Estimated by a model fitted to DFT

surrogate r2SCAN+rVV10 predicts that PtSe$_2$(0001) (P$\bar{3}$m1) grown on Ni(111) (Fm$\bar{3}$m) has a work of separation of 1.98 J/m².

surrogate r2SCAN+rVV10 predicts that the Ti-terminated Ti$_3$AlC$_2$(0001)/La(001) interface (remark: this method has passed no lab check, and failed one on pairs that react) has a work of separation of 2.44 J/m².

surrogate r2SCAN+rVV10 predicts that the diamond-structured C(110)/Y(0001) interface (remark: this method failed its lab check) has a work of separation of 4.72 J/m².

surrogate r2SCAN+rVV10 predicts that TiC(100) (Fm$\bar{3}$m) grown on AgAlSe$_2$(101) (I$\bar{4}$2d) (remark: this method failed a lab check: work of separation) has a work of separation of 1 J/m².

surrogate r2SCAN+rVV10 gives Tl(10$\bar{1}$1) (P6$_3$/mmc) grown on YSF(0001) (P6$_3$/mmc) (remark: this method failed a lab check: work of separation) a work of separation of 0.42 J/m².

surrogate r2SCAN+rVV10 predicts that Ir(111) (Fm$\bar{3}$m) grown on Mo$_2$C(101) (Pbcn) has a work of separation of 4.64 J/m².

surrogate r2SCAN+rVV10 gives Au(110) (Fm$\bar{3}$m) grown on BaSnO$_3$(100) (Pm$\bar{3}$m) (remark: this method failed a lab check: work of separation) a work of separation of 1.17 J/m².

surrogate r2SCAN+rVV10 gives NbAs(001) (I4$_1$md) grown on ScPt(110) (Pm$\bar{3}$m) a work of separation of 3.33 J/m².

surrogate r2SCAN+rVV10 predicts that ScRh$_3$(110) (Pm$\bar{3}$m) grown on YSi$_2$(10$\bar{1}$0) (P6/mmm) has a work of separation of 4.48 J/m².

surrogate r2SCAN+rVV10 gives the TaB(111)/V(110) interface (remark: this method has passed no lab check, and failed one on pairs that react) a work of separation of 5.21 J/m².

surrogate r2SCAN+rVV10 gives BaNbO$_3$(100) (Pm$\bar{3}$m) grown on CrO$_2$(100) (P4$_2$/mnm) a work of separation of 2.28 J/m².

surrogate r2SCAN+rVV10 predicts that Cd$_2$GeAs$_4$(001) (Pnma) grown on CdP$_2$(100) (Pna2$_1$) has a work of separation of 0.55 J/m².